# Neural-network predictions for known or invented materials (not calculations)

ZrCoSn intermetallic [P-62m, No. 189], (11-21)-oriented surface; ML-RPBE; ΔE_OH* (RPBE) -1.4 eV
ordered CdSiAs1.5P0.5 [C2, No. 5], Au incorporated on the Cd sublattice (Au(Cd)); ML-DD-RSH-CAM (remark: further charges may be stable); (0/-) CTL above the VBM 0.3 eV